Estimates for ideal, clean interfaces

| formula | method | interface separation energy [J m-2] |
|---|---|---|
| film of hexagonal Nb5N6(10-10) on CsCl-type LiTl(100) | ML-estimated r2SCAN+rVV10 | 2.45 |